All values below are estimates from a machine-learned model of what the named method would give, not calculations or measurements. Some random noise has been added.

In the case of the $\mathrm{S_{N}}$–$\mathrm{H_{i}}$ complex in BN (F$\bar{4}$3m, no. 216), the binding energy of the complex for neutral defects (energy released on pairing) from estimated HSE06 hybrid DFT is about 0.56 eV.
Method: estimated HSE06 hybrid DFT; property: binding energy (positive if they attract) (between neutral defects); structure: Au on Hf's site next to Bi on O's site in HfO2 (Pca21); value: about 4.4 eV.
In the estimated HSE06 hybrid DFT description of diamond cubic Si (No. 227) containing an interstitial chlorine atom attached to a dopant-vacancy complex of composition As4V (remark: all defects neutral), the binding energy of the added interstitial is 1.6 eV.
Estimated relaxed separation energy per unit area for an overlayer of Os(0001) on WO3(001) (monoclinic tungsten trioxide type) with carbon at 1/3 monolayer coverage at the buried interface (remark: this method failed a lab check: a work of adhesion's change between two substrates) (estimated r²SCAN+rVV10): 0.83 J/m².
Going by estimated r²SCAN+rVV10, the relaxed interfacial work of separation for In(101) in contact with N-terminated TaN(0001) (tungsten carbide structure) across an interface containing sulfur at a coverage of 0.57 ML (remark: this method has passed no lab check, and failed one on pairs that react) should be 1.32 J/m².
With the estimated r2SCAN meta-GGA functional, the energy of segregation (dopant at the optimal interface site minus dopant in the semiconductor) for an interface between Ni3Ge and Ge(110) containing an extra chromium atom between lattice sites (remark: an idealized interface) works out to about -2.74 eV.
Q: What is the estimated HSE06 hybrid DFT pairing energy (neutral defects, energy cost of separating the pair) for a pair made of Cl in an interstitial position and Li in an interstitial position in cubic diamond (carbon)? A: 3.49 eV.
For a single tin atom replacing Si placed at the ZrAg (relaxed from COD 1509569)-on-Si(100) interface (remark: an idealized interface), estimated r2SCAN meta-GGA gives the interfacial segregation energy as about -0.7 eV.
Modelling Bi on Zn's site next to interstitial Zr in ZnTe (F-43m) with estimated HSE06 hybrid DFT, one finds that the pairing energy (neutral pair from neutral constituents, positive = bound) is about 1.2 eV.
Q: What is the estimated HSE06 hybrid DFT binding energy (positive if they attract) (between neutral defects) for a substitutional platinum dopant neighboring scandium at an interstitial site in diamond cubic silicon? A: 1.5 eV.
With the estimated r2SCAN meta-GGA functional, the solute segregation energy (energy with the dopant at its preferred interface site less that with it in the semiconductor) for substitutional boron on the Si site sitting between the NbIr (relaxed from COD 2310164) film and the Si(110) surface (remark: an idealized interface) works out to -0.6 eV.
System: Li_Hf–Mg_Hf in m-HfO2; functional: estimated HSE06 hybrid DFT; E_bind for neutral pair from neutral constituents (positive = bound): 0.2 eV.
Method: estimated HSE06 hybrid DFT; property: pairing energy (neutral defects, positive = bound); structure: a vacancy of Zr next to interstitial Fe in monoclinic ZrO2 (P21/c); value: 8.78 eV.
For a system consisting of a vacancy of W next to Sb on W's site in 2H-WS2 (P63/mmc), the estimated HSE06 hybrid DFT complex binding energy (neutral pair from neutral constituents, energy released on pairing) is 0.9 eV.
The estimated HSE06 hybrid DFT number for the pairing energy (neutral defects, energy released on pairing) of interstitial nickel next to interstitial chromium in zircon-type ZrSiO4 is 0.8 eV.
With estimated HSE06 hybrid DFT, the binding energy (positive if they attract) (between neutral defects) for a S–Ru defect pair (S_Ge–Ru_i) in diamond-cubic germanium is 2.2 eV.
Within the estimated HSE06 hybrid DFT approximation, the binding energy of the complex for neutral pair from neutral constituents (energy released on pairing) for Cl on Si's site next to Li on Si's site in diamond cubic Si (Fd-3m) takes the value 3.3 eV.
We report the estimated HSE06 hybrid DFT pairwise binding energy for the silicon-on-Te substitution directly beside the yttrium-on-Te substitution in single-layer MoTe2 (remark: all defects neutral) as 1.3 eV.
